Estimates for ideal, clean interfaces

{"formula": "cubic ScAs(100)/cubic ErSb(100) junction", "xc": "ML-estimated r2SCAN+rVV10", "interfacial work of separation [J/m^2]": 0.87}
{"formula": "hexagonal LaGa2(10-11)/cubic Co(111) junction", "xc": "ML-estimated r2SCAN+rVV10", "interfacial work of separation [J/m^2]": 2.84}
{"formula": "cubic BeS(110)/tetragonal Ba2SnO4(001) junction", "xc": "ML-estimated r2SCAN+rVV10", "interfacial work of separation [J/m^2]": 0.45}
{"formula": "cubic Co(110)/hexagonal Cr2AlC(10-10) junction", "xc": "ML-estimated r2SCAN+rVV10", "interfacial work of separation [J/m^2]": 2.61}